Machine-learning estimates, not calculations

At the ML-estimated HSE06 level, a Co interstitial next to a Cr atom at an interstitial site in InGaZnO4 in P2/m (an ordered alloy) shows a defect-pair binding energy for Co_i(+1) + Cr_i(+2) → Co_i–Cr_i(+3) of -0.32 eV. At the estimated HSE06 level, Li on Hf's site next to interstitial F in monoclinic HfO2 in P21/c shows a defect-pair binding energy for Li_Hf(-1) + F_i(0) → Li_Hf–F_i(-1) of 1.65 eV.